At the ML-r2SCAN meta-GGA level, SrHf$_4$(AsO$_4$)$_6$ (space group R-3) shows a m$_h$ of 20.9 mₑ.
According to ML-r2SCAN meta-GGA, Ho$_3$BiO$_6$ (space group R-3) has a m$_h$ of 2.58 mₑ.
According to ML-r²SCAN+rVV10, Ge$_{15}$P$_{18}$N$_2$ (space group P-1) has a m$_h$ of 0.67 mₑ.
According to ML-r²SCAN+rVV10, GeOCl$_2$ (space group Pnna) has a m$_h$ of 7.6 mₑ.
According to ML-r²SCAN+rVV10, Ba$_2$ZnCdTe$_4$ (space group P-4m2) has a m$_h$ of 0.73 mₑ.
At the ML-r²SCAN+rVV10 level, Ge9H6Cl4Ag4O2 (space group P-1) shows a m$_h$ of 1.21 mₑ.
At the ML-r2SCAN meta-GGA level, caesium telluride (Cs$_2$Te) (space group P4$_2$/mnm) shows a m$_h$ of 2.66 mₑ.
At the ML-HSE06 with spin-orbit coupling where it matters, averaged at 300 K level, Mg$_3$Cd$_9$Hg$_2$Te$_{13}$ (space group P2$_1$) (carriers: both) shows a direction-averaged hole mass from HSE06 of 0.76 mₑ.